Provenance: each value below was estimated by a machine-learned model emulating the named method, and none was calculated or measured. Some random noise has been added.

The work of separation (relaxed separated slabs minus the joined interface, per unit area, with the impurity on its preferred side) that ML-predicted r2SCAN+rVV10 assigns to Cr(110) on MgO(110) with a sheet density of 1.2e15 Ti atoms per cm² between them (remark: this method failed a lab check: a work of adhesion's change between two substrates) is 2.6 J/m².
ML-predicted DFT-r2SCAN puts the work of adhesion (energy per area to part the interface into relaxed surfaces, leaving the impurity where the energy is lower) for a film of CoAl(110) on Al-terminated AlB$_{2}$(0001) with Cl at 11.7 atoms per nm² at the interface (remark: not checked against measurements) at 0.3 J/m².
When Sb(0001) on TaSi$_{2}$(10$\bar{1}$1) with 2.0 atoms of B per square nanometre where the two meet (remark: this method has passed no lab check, and failed one on pairs that react) is treated with ML-predicted r2SCAN+rVV10, the relaxed work of separation (cost per unit area of detaching the film, with the impurity on the more favourable face) is 1.0 J/m².
Question: For N-terminated ε-TaN-type TaN(11$\bar{2}$1) coated with Na(110), with a sheet density of 6.7e14 S atoms per cm² at the boundary (remark: not checked against measurements), what is the relaxed work of separation (impurity left on the energetically preferred surface) in ML-predicted DFT-r2SCAN? Answer: about 0.12 J/m².
The short answer is that the ML-predicted DFT-r2SCAN work of separation after relaxation for Pd(111) on SrSnO$_{3}$(001) with an amount of F equivalent to 1/3 ML trapped beneath the film (remark: not checked against measurements) is 1.9 J/m².
System: an overlayer of Be(0001) on MgF$_{2}$(101) with C at a dose of 1.2e15 cm^-2 at the buried interface (remark: this method failed a lab check: a work of adhesion's change between two substrates); functional: ML-predicted r2SCAN+rVV10; separation energy per unit area (after relaxation, impurity kept on the side that minimizes the energy): 1.15 J/m².
Q: What is the ML-predicted r2SCAN+rVV10 work of adhesion (energy per area to part the interface into relaxed surfaces, leaving the impurity where the energy is lower) for the Bi(0001)/ZnO(10$\bar{1}$0) boundary decorated with N at an areal density of 14.2 nm^-2 (remark: this method failed a lab check: a work of adhesion's change between two substrates)? A: about 0.6 J/m².
With exchange and correlation described by ML-predicted DFT-r2SCAN, the relaxed film-substrate work of separation for rock salt-type TaN(110) covered first with 13.8 C atoms per square nanometre and then with In(101) (remark: not checked against measurements) is 0.6 J/m².
ML-predicted r2SCAN+rVV10 predicts the relaxed separation work (lower of the values for leaving the impurity on the film or on the substrate) for Ag(111) deposited over B impurities at 8.2e14 cm⁻² on OsO$_{2}$(101) (remark: this method has passed no lab check, and failed one on pairs that react) to be 0.9 J/m².
